Estimates only: a machine-learned model predicted what each named method would give, and no value below is a calculation or measurement. Some random noise has been added.

As for the Se_Si substitutional defect in the interfacial region of Ca5Ge3/SiGe(110) (remark: an idealized interface), the interfacial dopant segregation energy with ML-predicted r2SCAN comes out at -2.2 eV.
When Na at an interstitial site attached to a monovacancy with four C substituted in its first shell in Ge (Fd-3m) (remark: all defects neutral) is treated with ML-predicted HSE06, the interstitial-to-cluster binding energy is about 3.8 eV.
Checked the ML-predicted r2SCAN interface segregation energy (lowest-energy interface site minus semiconductor bulk site) for the amorphous Sc2O3/Si3Ge(001) interface with an extra Pd atom between lattice sites (remark: an idealized interface; a learned potential made the glass) and got about -0.1 eV.
We consider the RhGe/Si(001) heterointerface hosting an interstitial Ti atom (remark: an idealized interface), for which the ML-predicted r2SCAN segregation energy (minimum dopant energy over interface sites minus its energy within the semiconductor) is -2.4 eV.
When a film of Pt3Sn(111) on wolframite-type InTaO4(010) with 1.1e15 atoms/cm² of H at the interface (remark: not checked against measurements) is treated with ML-predicted r2SCAN, the relaxed work of adhesion is 0.7 J/m2.
Note that the ML-predicted HSE06 vacancy-dopant cluster binding energy (amount by which the neutral cluster lies below all its isolated neutral parts) for a vacant site bordered by one In and three Sb in substitutional positions in germanium is 5.45 eV.
